Surrogate-model predictions for known or invented materials:

We ran ML-DFT (r2SCAN) on La$_2$Rb$_2$O$_2$TeSe (space group #99) and found that its high-frequency dielectric constant is 4.54.

When the fcc Pd(100)/half-Heusler VFeSb(110) contact is calculated with ML-r2SCAN+rVV10 with HSE06 band edges (remark: this method failed a lab check), the Schottky barrier height for electrons is 0.71 eV.